Within ML-r²SCAN, LaCoMg₂ in Cmmm is found to have a product of electrical resistivity ρ and carrier mean free path λ of 29.4 ×10⁻¹⁶ Ω m².
Sr3V2OsO9 in P-3m1 was studied in ML-r2SCAN+U, where its ρ equals 6.55 g cm⁻³.